Rough figures, taken from calculations and perturbed at random

Q: What does approximate HSE06 give for a defect pair of a Si atom occupying an Al lattice site and an O vacancy (Si_{Al}–V_{O}) in theta-Al2O3 (C2/m, No. 12)?
A: The pair binding energy ((Si_{Al}-V_{O})^× from Si_{Al}^× + V_{O}^×, positive = bound) is 1.32 eV.